tetragonal ordered LaZn<sub>2</sub>Ga<sub>0.5</sub>In<sub>1.5</sub> (P-4m2, no. 115); ML-DFT (r2SCAN); plasma frequency 4.4 eV
orthorhombic NbGaTa<sub>6</sub> (Amm2, no. 38); ML-DFT (r2SCAN); plasma frequency 4.4 eV
BaNiGa (C2/m); ML-DFT (r2SCAN); plasma frequency 3.1 eV
orthorhombic Rh<sub>7</sub>Au<sub>5</sub>Be<sub>10</sub> (Amm2, no. 38); ML-DFT (r2SCAN); plasma frequency 4.8 eV